Predictions of a model fitted to DFT for real and hypothetical materials:

When neodymium oxyfluoride (NdOF) in P42/nmc is calculated with ML-r2SCAN meta-GGA, the electronic dielectric constant is 3.4.

When AgInSi2As4 in I-4 is calculated with ML-r2SCAN meta-GGA, the high-frequency dielectric constant ε_∞ (r2SCAN) is 13.

When Rb2GePbS5 in P-1 is calculated with ML-HSE06 hybrid DFT, the electronic dielectric constant is 4.4.

We ran ML-HSE06 hybrid DFT on lead manganese tungstate (Pb2MnWO6) in I4122 and found that its electronic dielectric constant is 5.5.

When TiSnO4 in I-42d is calculated with ML-r2SCAN meta-GGA, the high-frequency dielectric constant ε_∞ (r2SCAN) is 4.9.

When CsPb(CO3)F in P-6m2 is calculated with ML-HSE06 hybrid DFT, the electronic dielectric constant is 3.0.

When MgIn2Se4 in P-42m is calculated with ML-r2SCAN and r2SCAN+rVV10, the electronic dielectric constant is 6.0.

When SrBiN3 in P21/c is calculated with ML-r2SCAN meta-GGA, the high-frequency dielectric constant ε_∞ (r2SCAN) is 7.3.

We ran ML-HSE06 hybrid DFT on CsPbIO6 in P6322 and found that its electronic dielectric constant is 3.1.

When Ca2Ta2Co15Cu5O36 in P312 is calculated with ML-r2SCAN+U and HSE06, the electronic dielectric constant is 6.4.

When K3Ba2SbO6 in P3112 is calculated with ML-HSE06 hybrid DFT, the electronic dielectric constant is 3.1.

We ran ML-r2SCAN meta-GGA on ScRhO3 in R-3 and found that its electronic dielectric constant is 6.9.